Q: What does ML-r2SCAN meta-GGA give for Mg2Pd3Al2 in R-3m?
A: The best-axis ρλ is 11.4 ×10⁻¹⁶ Ω m².

Task: estimate the ML-r2SCAN meta-GGA result for Sc2TiRh4Al in I4/mmm.
Answer: best-axis ρλ 11.1 ×10⁻¹⁶ Ω m²

Q: What does ML-r2SCAN meta-GGA give for AlPtMn2 in P-4m2?
A: The best-axis ρλ is 13.9 ×10⁻¹⁶ Ω m².

Task: estimate the ML-r2SCAN meta-GGA result for Cu2Cd3 in P4/mbm.
Answer: best-axis ρλ 12.7 ×10⁻¹⁶ Ω m²